Estimates for ideal, clean interfaces

When I41/amd YSi2(103) on P-3m1 Ti2O(10-10) is calculated with surrogate r2SCAN+rVV10, the W_sep is 3.44 J/m².
When the FeNi3(100)/CoF2(100) interface is calculated with surrogate r2SCAN+rVV10 (remark: this method failed a lab check: work of separation), the W_sep is 1.09 J/m².
When Fm-3m Rh(111) on P4/nmm LaSF(001) is calculated with surrogate r2SCAN+rVV10 (remark: this method failed a lab check: work of separation), the W_sep is 2.06 J/m².
We ran surrogate r2SCAN+rVV10 on I4/m Ti4O5(100) on Fm-3m Ag(100) and found that its W_sep is 1.55 J/m².
When the YPd3(111)/Pt(100) interface is calculated with surrogate r2SCAN+rVV10, the W_sep is 3.89 J/m².
We ran surrogate r2SCAN+rVV10 on the β-Co(100)/CaAgAs(10-10) interface (remark: this method failed a lab check: work of separation) and found that its W_sep is 2.49 J/m².
We ran surrogate r2SCAN+rVV10 on the ScGe2(010)/Pt2Si(112) interface and found that its W_sep is 2.73 J/m².
When the Ta2B(101)/NbIr3(110) interface is calculated with surrogate r2SCAN+rVV10, the W_sep is 7.27 J/m².